{"formula": "amorphous Nb0.8Pr0.2O2.3 on 4H-SiC", "xc": "ML-r²SCAN with hybrid band edges", "remark": "a learned potential made the glass; this method failed a lab check; 4f levels left out", "electron barrier [eV]": -0.17}
{"formula": "Cu host with Hg solute at T = 850 K", "xc": "ML-r²SCAN", "free energy of segregation to grain boundaries [eV]": -0.51}
{"formula": "CaSn(PO4)2", "sg": "C2/c", "case": "(100) surface, from the bulk band edges", "xc": "ML-r²SCAN", "ionization energy [eV]": 5.44}
{"formula": "Pd", "sg": "Fm-3m", "case": "dilute Ga solute", "xc": "ML-r²SCAN", "heat of solution from its element [eV]": -2.02}
{"formula": "amorphous As55B27Ca18 oxynitride with 29% N", "xc": "ML-r²SCAN", "remark": "a learned potential made the glass", "static dielectric constant": 10.1}
{"formula": "Hf0.58Te0.42O0.511N0.992 glass", "xc": "ML-r²SCAN with HSE06's shift", "remark": "a learned potential made the glass; this method failed a lab check", "estimated Tauc gap [eV]": 2.56}
{"formula": "Sc4ZnIn7", "sg": "P-3m1", "xc": "ML-r²SCAN", "shear modulus [GPa]": 35.9}
{"formula": "SrAgAsO4", "sg": "Cmcm", "case": "Si on As's site", "xc": "ML-r²SCAN with HSE06 band edges", "remark": "further charges may be stable", "transition level above valence band (0/-1) [eV]": 1.24}
{"formula": "bilayer CaPS3", "xc": "ML-r²SCAN+rVV10", "remark": "this method failed a lab check", "work of separation [J/m²]": 0.203}
{"formula": "Pt81N11Ir8 glass", "xc": "ML-r²SCAN", "remark": "a learned potential made the glass", "density [g/cm³]": 13.88}
{"formula": "TiK4TeSe3", "sg": "Pnma, #62", "xc": "ML-HSE06", "estimated band gap [eV]": 2.78}
{"formula": "Zn3BN3", "sg": "P4/mmm, #123", "case": "phosphorus substituting for nitrogen, in the growth environment that most promotes this defect", "xc": "ML-r²SCAN with HSE06 band edges", "remark": "further charges may be stable", "formation energy with Fermi level in mid gap [eV]": 2.31}
{"formula": "Ge9Te58S33 glass", "xc": "ML-r²SCAN with HSE06's shift", "remark": "a learned potential made the glass; this method failed a lab check", "estimated Tauc gap [eV]": 0.71}
{"formula": "74.6SnO2-13Ga2O3-12.4ZnO glass (mol%)", "xc": "ML-r²SCAN+rVV10", "remark": "a learned potential made the glass", "density [g/cm³]": 6.29}
{"formula": "Ga2InZn6O3F15", "sg": "P1, #1", "xc": "ML-r²SCAN+rVV10", "hole mass [m_e]": 7.1}
{"formula": "Ir (111)/W2C (101) (ζ-Fe2N structure)", "xc": "ML-r²SCAN+rVV10", "remark": "this method failed a lab check", "work of separation [J/m²]": 4.64}
{"formula": "R-3m PdCoO2 (0001) contact on Pnma ThS2 (001)", "xc": "ML-r²SCAN+rVV10 with HSE06 band edges", "remark": "this method failed a lab check", "electron barrier [eV]": 0.22}
{"formula": "crystalline Si on amorphous Al2O3", "xc": "ML-r²SCAN", "remark": "a learned potential made the glass; this method failed a lab check", "effective work function [eV]": 3.93}
{"formula": "Al4PAs3", "sg": "P-43m", "case": "As and P on each other's sites, charge: 0", "xc": "ML-r²SCAN+rVV10", "energy to exchange two nearby atoms [eV]": -0.05}
{"formula": "HfAgPd2Au", "sg": "C2/m", "xc": "ML-r²SCAN", "plasma frequency [eV]": 4.05}
{"formula": "Ga8As4Se72S16 glass", "xc": "ML-r²SCAN+D3", "remark": "a learned potential made the glass", "formation energy [eV/atom]": -0.04}
{"formula": "Ti host with O solute at T = 600 K", "xc": "ML-r²SCAN", "free energy of segregation to grain boundaries [eV]": -0.09}
{"formula": "C18H20CoN4O6", "sg": "P-1, #2", "xc": "ML-HSE06", "electronic permittivity": 2.82}
{"formula": "Pd3CuZn6", "sg": "P21/m", "xc": "ML-r²SCAN", "bulk modulus [GPa]": 138}
{"formula": "titanium(III) sulfide (Ti2S3)", "sg": "R-3m, #166", "case": "(0001) surface", "xc": "ML-r²SCAN+rVV10", "work function [eV]": 5.61}
{"formula": "La-Al compound La5Al3", "sg": "I4/mcm, #140", "xc": "ML-r²SCAN", "shear modulus [GPa]": 17.3}
{"formula": "amorphous Ni55Sr45 oxide", "xc": "ML-r²SCAN+rVV10", "remark": "a learned potential made the glass", "Young's modulus [GPa]": 62}
{"formula": "junction between AlAsSb (Sb content 68.75%) and InAlSb (In content 18.75%) on Al0.8125Ga0.1875Sb(001)", "xc": "ML-HSE06+SOC", "remark": "this method failed a lab check", "hole barrier from the first layer into the second [eV]": -0.18}
{"formula": "La-Mg-Pt compound La4MgPt", "sg": "F-43m, #216", "case": "(110) surface", "xc": "ML-RPBE", "adsorption energy of H by RPBE [eV]": -0.78}
{"formula": "SnCoMn4Ti3O17", "sg": "Cmmm, #65", "xc": "ML-r²SCAN", "static dielectric constant": 35.6}
{"formula": "tantalum molybdenum sulfide (TaMo4S10)", "sg": "P1, #1", "xc": "ML-r²SCAN+rVV10", "estimated band gap [eV]": 0.00}
{"formula": "junction between ZnCdS (Zn content 68.75%) and In0.5Al0.5As0.875Sb0.125 on InP(001)", "xc": "ML-HSE06+SOC", "remark": "this method failed a lab check", "hole barrier from the first layer into the second [eV]": -1.14}